Surrogate-model predictions.

[ML-DFT (r2SCAN)] AlHf4N3 [P63/mmc], neutral Hf vacancy, Hf-rich: defect formation energy = 2.81 eV